Estimates, from a fitted model

# ML-estimated energy gap [eV]; ML-estimated electronic dielectric constant
Ta1.4O0.6PdSe2S4 = 1.15, 9.5
Cs0.15Rb0.85NiCl3 (P63/mmc) = 3.35, 2.87
Ag2SrGeO4 = 2.13, 4.07
SSn0.01Pb0.99 = 0.38, 18.0
La0.96Y0.04RhO3 = 1.32, 7.6
K8In2SiP6S24 = 2.84, 4.08
KLiSnHgSe4 = 1.98, 5.9
Na2In2GeTe6 = 1.46, 7.1